Cr3MoO6 (space group R3, #146); ML-r²SCAN+D4; Young modulus: 257 GPa
Sr2RhCuIn4 (space group Amm2, #38); ML-r2SCAN meta-GGA; predicted band gap in the presence of spin-orbit coupling: 0.00 eV